* Er3Si5 on diamond(001): ML-r²SCAN with HSE06 band edges (remark: this method failed a lab check; 4f levels left out) Schottky barrier Φ$_n$ 4.38 eV
* LaTe/Si(111) metal-semiconductor junction, with Be segregation: ML-r²SCAN with HSE06 band edges (remark: this method failed a lab check) Schottky barrier Φ$_n$ 0.55 eV